Machine-learning estimates, not calculations

With estimated r²SCAN+rVV10, we obtain for Fm-3m Al(111) on Pm-3m SrMg(100) a W_sep of 1.49 J/m².

Calculations on an orthorhombic YSi(010)/hexagonal NbAu2(10-10) junction with estimated r²SCAN+rVV10 yield a W_sep of 2.78 J/m².

Calculations on an orthorhombic Ru5Si3(100)/cubic ScAl3(111) junction with estimated r²SCAN+rVV10 yield a W_sep of 4 J/m².

With estimated r²SCAN+rVV10, we obtain for a cubic HfB12(111)/orthorhombic OsAs2(010) junction (remark: this method failed a lab check: work of separation) a W_sep of 2.89 J/m².

Calculations on a hexagonal NiAs(10-10)/tetragonal AgAlSe2(101) junction with estimated r²SCAN+rVV10 (remark: this method failed a lab check: work of separation) yield a W_sep of 0.62 J/m².

With estimated r²SCAN+rVV10, we obtain for a tetragonal Nb3Si2(110)/orthorhombic PtGe2(010) junction a W_sep of 3.42 J/m².

With estimated r²SCAN+rVV10, we obtain for a monoclinic Pd7Se2(10-1)/cubic VN(100) junction a W_sep of 1.69 J/m².

With estimated r²SCAN+rVV10, we obtain for the Co(0001)/polar orthorhombic hafnia-type HfO2(110) interface (remark: this method failed a lab check: a work of adhesion's change between two substrates) a W_sep of 1.75 J/m².

Calculations on a cubic GaSb(110)/rock-salt LiF(100) junction with estimated r²SCAN+rVV10 yield a W_sep of 0.19 J/m².

Calculations on Pm-3m ThTe(110) on R-3 La4Ti3O12(10-14) with estimated r²SCAN+rVV10 (remark: this method failed a lab check: work of separation) yield a W_sep of 1.6 J/m².

With estimated r²SCAN+rVV10, we obtain for a CsCl-type HoHg(111)/hexagonal Ta3AlC2(0001) junction a W_sep of 3.36 J/m².

Calculations on a rock-salt InTe(100)/cubic CaSe(100) junction with estimated r²SCAN+rVV10 (remark: this method failed a lab check: work of separation) yield a W_sep of 0.67 J/m².

With estimated r²SCAN+rVV10, we obtain for a cubic LuMg(100)/tetragonal Pd4Se(110) junction a W_sep of 5.19 J/m².

With estimated r²SCAN+rVV10, we obtain for the AgMg(110)/polar orthorhombic hafnia-type HfO2(110) interface (remark: this method failed a lab check: a work of adhesion's change between two substrates) a W_sep of 1.43 J/m².

With estimated r²SCAN+rVV10, we obtain for I41/amd Sn(101) on P63/mmc Ru(10-10) a W_sep of 3.43 J/m².

With estimated r²SCAN+rVV10, we obtain for a hexagonal Be(0001)/rock-salt ThP(100) junction a W_sep of 1.72 J/m².